Neither calculated nor measured, every value below is a machine-learned model's estimate of what the named method would find. Some random noise has been added.

Estimated HSE06 predicts the pair binding energy for an extra Na atom between lattice sites with the N_i defect as its nearest neighbour in monoclinic HfO2 (remark: all defects neutral) to be 3.81 eV.
According to estimated HSE06, the binding energy for a defect pair in SiGe, ordered as zinc blende (the real alloy is random) with As substituting for Ge next to Pd at a site normally held by Si (remark: all defects neutral) equals 1.72 eV.
Estimated HSE06 predicts the pairwise binding energy for Ni substituting for Ge and the vanadium interstitial side by side in SiGe (F-43m) (remark: all defects neutral) to be 1.9 eV.
The estimated HSE06 functional places the pair binding energy (energy of the isolated neutral defects minus that of the neutral pair) for the nearest-neighbour pair of Fe at a site normally held by Si and the Sc-on-Si substitution in SiGe, ordered as zinc blende (the real alloy is random) at about 0.77 eV.
Within estimated HSE06, the binding energy (separated minus paired, all defects neutral) for SiGe (F-43m) with the Nb-on-Ge substitution sitting right next to a single Fe interstitial comes to 1.3 eV.
